# Machine-learning estimates for real and hypothetical materials (not simulated directly)

PrCr8Mo48Ru7 (space group P1) was studied in ML-r2SCAN, where its B_0 equals 248 GPa.
Within ML-r²SCAN+rVV10, monoclinic C17H17NO4Zn (space group #5) is found to have an estimated energy gap of 3.7 eV.
monolayer MoS2 on Cu3Au(111) was studied in ML-r²SCAN+rVV10 with HSE06 band edges (remark: this method failed a lab check), where its φ_Bn equals 0.5 eV.
tetragonal ScCoRh2C (space group #123) was studied in ML-r2SCAN, where its ΔE_f equals -0.4 eV/atom.
Ga16BiAs15 (space group I-43m) was studied in ML-r2SCAN, where its α_V/3 at room temperature equals 7 ppm/K.
Within ML-r²SCAN+rVV10, P63/mmc Ti(10-11) on Pmmn RuB2(001) (remark: this method failed a lab check) is found to have a work of interfacial separation of 5.8 J m-2.
Within ML-r2SCAN, the (10-14) surface of LaPdAsO (space group R-3m) is found to have a r²SCAN ΔE_ads(H) of -0.2 eV.
Within ML-HSE06, a C_N center in cation-ordered wurtzite Zn3WN4 (remark: further charges may be stable) is found to have an E(−1/0) - E_VBM of 1.0 eV.